Compound & Space group & Case & Theory & Remark & Result \\
\hline
amorphous Ga59Sn22In19 oxide & - & - & ML-r²SCAN & a learned potential made the glass & static dielectric constant 13 \\
calcium magnesium disilicate & C2/c & C_O center, at the defect's most favorable μ limit & ML-r2SCAN with HSE06 band edges & further charges may be stable & formation energy with Fermi level in mid gap 4.1 eV \\